Learned estimates of DFT results for known or invented materials (not calculations).

Q: What does ML-r2SCAN+rVV10 give for Hg2Ca2TeSe3 [No. 5]?
A: The Debye temperature is 137 K.

Task: estimate the ML-r2SCAN+rVV10 result for Sr3TeS2 [Immm].
Answer: Debye temperature 285 K

Task: estimate the ML-r²SCAN result for WRhIr2 [No. 40].
Answer: Debye temperature 427 K

Q: What does ML-r²SCAN give for ZrPtP [No. 187]?
A: The Debye temperature is 332 K.

Q: What does ML-r²SCAN give for CoMn2Pt [No. 119]?
A: The Debye temperature is 380 K.

Q: What does ML-r²SCAN give for FeCoSi2F2 [No. 64]?
A: The Debye temperature is 442 K.

Task: estimate the ML-r²SCAN result for Nb4InB2Se [No. 187].
Answer: Debye temperature 490 K

Task: estimate the ML-r²SCAN result for CaNiPdAl5 [No. 44].
Answer: Debye temperature 452 K

Task: estimate the ML-r²SCAN result for Pd5Al [No. 12].
Answer: Debye temperature 307 K

Q: What does ML-r2SCAN+U give for Mn3SnO8 [P63mc]?
A: The Debye temperature is 572 K.

Task: estimate the ML-r2SCAN+U result for MgAsO(PO4) [P-1].
Answer: Debye temperature 490 K

Q: What does ML-r²SCAN give for PuZn2 [No. 227]?
A: The Debye temperature is 238 K.

Q: What does ML-r²SCAN give for Ca3Rh4Si2 [No. 12]?
A: The Debye temperature is 311 K.

Q: What does ML-r²SCAN give for ScY4Mg5 [No. 9]?
A: The Debye temperature is 308 K.

Task: estimate the ML-r²SCAN result for Ta4ZnAlC2 [No. 187].
Answer: Debye temperature 426 K

Task: estimate the ML-r²SCAN result for Sc4Ni2IrZn [No. 87].
Answer: Debye temperature 348 K

Q: What does ML-r²SCAN give for Hf3Pd7Nb2 [No. 166]?
A: The Debye temperature is 303 K.

Task: estimate the ML-r²SCAN result for Sc2MnGaC [No. 123].
Answer: Debye temperature 550 K

Task: estimate the ML-r²SCAN result for Sn4Se [No. 14].
Answer: Debye temperature 179 K

Task: estimate the ML-r²SCAN result for MgHf4O9 [No. 12].
Answer: Debye temperature 445 K

Task: estimate the ML-r2SCAN+U result for Sr3CuTa2O9 [P-3m1].
Answer: Debye temperature 449 K

Q: What does ML-r²SCAN give for Hf10C6As5 [No. 111]?
A: The Debye temperature is 407 K.

Q: What does ML-r²SCAN give for Pt5Sn [No. 65]?
A: The Debye temperature is 226 K.

Q: What does ML-r²SCAN give for Zr5Pb3Ge [P63/mcm]?
A: The Debye temperature is 317 K.

Q: What does ML-r²SCAN give for Cu2CoO2(TeO4) [No. 65]?
A: The Debye temperature is 456 K.

Task: estimate the ML-r²SCAN result for Rb2KBF6 [Fm-3m].
Answer: Debye temperature 264 K

Task: estimate the ML-r²SCAN result for HfCo4Tl3 [No. 123].
Answer: Debye temperature 225 K

Task: estimate the ML-r2SCAN+rVV10 result for TlTbSe2 [R-3m].
Answer: Debye temperature 205 K

Q: What does ML-r²SCAN give for Mg3Rh2Pt [No. 123]?
A: The Debye temperature is 358 K.

Task: estimate the ML-r²SCAN result for PtBiAs [P213].
Answer: Debye temperature 259 K

Task: estimate the ML-r²SCAN result for Sr2Zn3Sb2O2 [No. 139].
Answer: Debye temperature 284 K

Task: estimate the ML-r²SCAN result for LaRuZn17 [No. 160].
Answer: Debye temperature 343 K